Estimates, from a fitted model

For each compound: ML-estimated Debye temperature [K]; ML-estimated volume per atom [Å³]; ML-estimated enthalpy of formation ΔH_f [eV/at.]; ML-estimated thermal conductivity [W m⁻¹ K⁻¹]
Cd0.91Mg0.09Se | 180, 27.7, -0.78, 3.25
Mo5Sb0.9Si2.1 | 440, 15.13, -0.29, 15.2
InS3 | 220, 22.7, -0.52, 2.01
K2NiSe2 | 190, 27.9, -0.95, 1.55
PrPtSi3 | 370, 17.98, -0.83, 20.6
Rh0.22Zn0.78Te2 | 210, 27.4, -0.34, 1.16
CaZnAsF | 350, 17.76, -2.00, 2.66
BaMnS2 | 250, 25.5, -1.76, 1.73
SrCuSn | 240, 26.1, -0.42, 20.5
LaRuVO | 290, 16.41, -1.54, 4.13
Cr0.86C0.14 (Pm-3n) | 590, 10.81, -0.03, 6.7
LaPd3P | 230, 17.81, -1.01, 13.3
La2Pt0.49Fe0.51 (I4/mcm) | 160, 29.1, -0.42, 0.75
CaPdSi | 280, 20.1, -0.79, 22.4
Tm0.96Dy0.04Al2 | 390, 19.91, -0.52, 16.9
CsGe2Fe2 | 210, 23.5, -0.11, 2.12